Surrogate-model predictions

We ran ML-r2SCAN+rVV10 on I4/mmm ZrAl3(001) on top of P4/nmm Ba2OTe(001) (remark: this method failed a lab check: work of separation) and found that its work of separation is 0.45 J/m². When Pnma PdSi(011) on top of Pnma SrZnO2(001) is calculated with ML-r2SCAN+rVV10 (remark: this method failed a lab check: work of separation), the work of separation is 1.76 J/m². When Ta(110)/InTaO4(−111) is calculated with ML-r2SCAN+rVV10 (remark: this method failed a lab check: a work of adhesion's change between two substrates), the work of separation is 2.67 J/m². When F-43m AlSb(100) on P-1 Fe3Al2Si3(001) is calculated with ML-r2SCAN+rVV10, the work of separation is 2.63 J/m². We ran ML-r2SCAN+rVV10 on Im-3m K(100) on I4/mcm Zr2Si(101) and found that its work of separation is 0.79 J/m². When P4/mbm Hf3Ge2(110) on top of R-3m KLaO2(0001) is calculated with ML-r2SCAN+rVV10 (remark: this method failed a lab check: work of separation), the work of separation is 0.42 J/m². When Amm2 BaTiO3(100) on top of Pm-3m Mg3NF3(100) is calculated with ML-r2SCAN+rVV10, the work of separation is 3.04 J/m². We ran ML-r2SCAN+rVV10 on P6_3/mmc Ti2GaN(10-10) on top of I4/mmm TiH2(112) and found that its work of separation is 1.46 J/m².